triclinic BaCoP2O7 [P-1, triclinic] (at 300 K) was studied in ML-r²SCAN+U, where its isotopically pure lattice thermal conductivity equals 1.86 W/(m K).